- Bi3NiZrY10S22 (space group Cmc2_1, no. 36), T = 300 K: ML-r2SCAN polycrystalline lattice thermal conductivity (100 nm grain size) 0.83 W/m·K
- LiLaO2 (space group I41/amd): ML-r2SCAN conduction-band polaron binding energy 197 meV
- MgMo2Ce2 (space group R3, no. 146): ML-r2SCAN ferromagnetic stabilization energy relative to the lowest competing magnetic order 0 meV per magnetic atom
- C5H7ClO2Ca (space group P-1, no. 2): ML-r2SCAN+rVV10 shifted to the HSE06 gap long-wavelength refractive index 1.65
- Ca10V6O24Se (space group P2_1/m, no. 11): ML-r2SCAN + spin-orbit coupling valence-band spin-splitting coefficient α 0.0000 eV Å
- Ge2Sb15P3Ru10 (space group P2_1/m, no. 11): ML-r2SCAN reflectance at a wavelength of 633 nm 47.6 %
- Zn(0001)/YAlO3(010) interface: ML-r2SCAN+rVV10 equilibrium interface separation d_eq 1.82 Å
- PdMnP (space group P6_3/mmc, no. 194): ML-r2SCAN F_vib including zero-point energy at 1000 K -391 meV per atom